Formula; Space group; System; Theory; Remark; Result
V(110) on an orthorhombic perovskite-type LaInO3(001) substrate; -; -; ML-r2SCAN+rVV10 with HSE06 band edges; -; n-type barrier height 0.61 eV
calcium molybdenum tungsten oxide CaMoWO6; P21212, no. 18; W–Ca antisite pair, charge: 0; ML-r2SCAN+rVV10; -; E_f (close antisite pair) 4.06 eV
EuCdB5O10; P21/c; (010) surface; ML-DFT (r2SCAN); -; IP 6.80 eV
CrMn(PO4)2F2; Cmce, no. 64; -; ML-hybrid DFT (HSE06); -; optical permittivity ε_opt 4.01
SrAg2S2; I41/amd; interstitial Ag; ML-r2SCAN+rVV10 with HSE06 band edges; further charges may be stable; charge-state transition level (0/-) referenced to the VBM 2.43 eV
LaCu2Al; P63/mmc; Al migration by the vacancy mechanism, path: the easiest; ML-r2SCAN on a learned potential's paths; -; migration barrier 1.27 eV
La(001) on a delafossite-type PdCoO2(01−11) substrate; -; -; ML-r2SCAN+rVV10; this method failed a lab check; ideal work of separation 4.24 J/m^2
film of ErGa3 on Si(111), with Sb segregated at the interface; -; -; ML-r2SCAN with HSE06 band edges; "this method failed a lab check; 4f levels left out"; n-type barrier height 0.28 eV
beryllium arsenide BeAs; F-43m, no. 216; -; ML-DFT (r2SCAN); -; heat of formation -0.05 eV/atom
Cu3NbSe4(110)/SiC(110) [F-43m] interface; -; -; ML-r2SCAN+rVV10; this method failed a lab check; ideal work of separation 1.23 J/m^2
α-SmB3O6; -; -; ML-DFT (r2SCAN); -; CBM effective mass 2.53 mₑ
strontium vanadium hafnium carbide SrV3HfC5; P4/nmm, no. 129; -; ML-DFT (r2SCAN); -; heat of formation -0.48 eV/atom